Predictions of a model fitted to DFT for real and hypothetical materials:

- amorphous Y94Mg6 oxide: ML-r²SCAN+rVV10 (remark: a learned potential made the glass) elastic modulus 111 GPa
- amorphous Sn57In32Sb11 oxide: ML-r²SCAN+rVV10 (remark: a learned potential made the glass) elastic modulus 119 GPa
- glassy germanium-tellurium-selenium (24 at.% Ge, 24 at.% Te and 52 at.% Se): ML-r²SCAN+rVV10 (remark: a learned potential made the glass) elastic modulus 15.5 GPa
- amorphous W27Al42B19Ta12: ML-r²SCAN (remark: a learned potential made the glass; the modulus is about 15% above a fully relaxed glass's) elastic modulus 184 GPa
- glassy Al<sub>30.9</sub>Lu<sub>6.7</sub>Si<sub>2</sub>O<sub>60.4</sub>: ML-r²SCAN+rVV10 (remark: a learned potential made the glass) elastic modulus 138 GPa
- glassy Ta<sub>23.1</sub>Nb<sub>3.8</sub>Si<sub>2</sub>O<sub>71.1</sub>: ML-r²SCAN+rVV10 (remark: a learned potential made the glass) elastic modulus 86 GPa
- glassy germanium-antimony-tellurium (14 at.% Ge, 48 at.% Sb and 38 at.% Te): ML-r²SCAN+rVV10 (remark: a learned potential made the glass) elastic modulus 26.5 GPa
- amorphous Ta49Y31Si20 oxide: ML-r²SCAN+rVV10 (remark: a learned potential made the glass) elastic modulus 92 GPa
- glassy silver-germanium-antimony-selenium (6 at.% Ag, 5 at.% Ge, 22 at.% Sb and 67 at.% Se): ML-r²SCAN+rVV10 (remark: a learned potential made the glass) elastic modulus 20.1 GPa
- glassy tin-tellurium (27 at.% Sn and 73 at.% Te): ML-r²SCAN+rVV10 (remark: a learned potential made the glass) elastic modulus 22.8 GPa
- glassy Ta<sub>23.8</sub>Sc<sub>3.8</sub>Ca<sub>3.8</sub>O<sub>68.8</sub>: ML-r²SCAN+rVV10 (remark: a learned potential made the glass) elastic modulus 93 GPa
- glassy Te<sub>21.2</sub>Zr<sub>9.5</sub>W<sub>2</sub>O<sub>67.3</sub>: ML-r²SCAN+rVV10 (remark: a learned potential made the glass) elastic modulus 55 GPa
- glassy Sn<sub>15.1</sub>Ge<sub>8</sub>W<sub>7.7</sub>O<sub>69.2</sub>: ML-r²SCAN+rVV10 (remark: a learned potential made the glass) elastic modulus 73 GPa
- glassy Si<sub>30.3</sub>B<sub>2</sub>Te<sub>1.3</sub>O<sub>66.3</sub>: ML-r²SCAN+rVV10 (remark: a learned potential made the glass) elastic modulus 61 GPa
- glassy Ti<sub>15.4</sub>Zr<sub>14</sub>In<sub>4.8</sub>O<sub>65.9</sub>: ML-r²SCAN+rVV10 (remark: a learned potential made the glass) elastic modulus 128 GPa
- glassy iron-tantalum-boron (44 at.% Fe, 7 at.% Ta and 49 at.% B): ML-r²SCAN (remark: a learned potential made the glass; the modulus is about 15% above a fully relaxed glass's) elastic modulus 239 GPa
- glassy SiC<sub>0.786</sub> (2.484 g/cc): ML-r²SCAN+rVV10 (remark: a learned potential made the glass) elastic modulus 202 GPa
- amorphous Ti58Zn17Si13Sn12 oxide: ML-r²SCAN+rVV10 (remark: a learned potential made the glass) elastic modulus 110 GPa
- glassy Zr<sub>14.2</sub>Bi<sub>13.5</sub>Hf<sub>7.8</sub>O<sub>64.4</sub>: ML-r²SCAN+rVV10 (remark: a learned potential made the glass) elastic modulus 90 GPa
- amorphous Si55N45 at 2.952 g/cm³: ML-r²SCAN+rVV10 (remark: a learned potential made the glass) elastic modulus 224 GPa
- amorphous Ge39Si8Ba4Se49: ML-r²SCAN+rVV10 (remark: a learned potential made the glass) elastic modulus 29.1 GPa
- glassy Ta<sub>18.8</sub>Ti<sub>8.3</sub>Mg<sub>4.8</sub>O<sub>68.2</sub>: ML-r²SCAN+rVV10 (remark: a learned potential made the glass) elastic modulus 102 GPa
- amorphous Sn74Ge26 oxide: ML-r²SCAN+rVV10 (remark: a learned potential made the glass) elastic modulus 109 GPa
- glassy germanium-tellurium-selenium (36 at.% Ge, 23 at.% Te and 41 at.% Se): ML-r²SCAN+rVV10 (remark: a learned potential made the glass) elastic modulus 20.1 GPa
- glassy hafnium-nitrogen (36 at.% Hf and 64 at.% N, 2.342 g/cc): ML-r²SCAN+rVV10 (remark: a learned potential made the glass) elastic modulus 191 GPa
- glassy lutetium-selenium-sulfur (13 at.% Lu, 48 at.% Se and 39 at.% S): ML-r²SCAN+rVV10 (remark: a learned potential made the glass) elastic modulus 17.1 GPa
- glassy silver-germanium-arsenic (42 at.% Ag, 31 at.% Ge and 27 at.% As): ML-r²SCAN+rVV10 (remark: a learned potential made the glass) elastic modulus 50.5 GPa
- amorphous S51Bi29Sc12Ir8 oxide: ML-r²SCAN+rVV10 (remark: a learned potential made the glass) elastic modulus 47.9 GPa
- glassy Hf<sub>24.2</sub>Mg<sub>13.6</sub>O<sub>62.1</sub>: ML-r²SCAN+rVV10 (remark: a learned potential made the glass) elastic modulus 144 GPa
- glassy Ge<sub>20.2</sub>Mg<sub>8</sub>Ta<sub>6.6</sub>O<sub>65.1</sub>: ML-r²SCAN+rVV10 (remark: a learned potential made the glass) elastic modulus 78 GPa
- amorphous Zn30As38S26Te6: ML-r²SCAN+rVV10 (remark: a learned potential made the glass) elastic modulus 39.2 GPa
- glassy Si<sub>17</sub>Sn<sub>16.3</sub>O<sub>66.7</sub>: ML-r²SCAN+rVV10 (remark: a learned potential made the glass) elastic modulus 78 GPa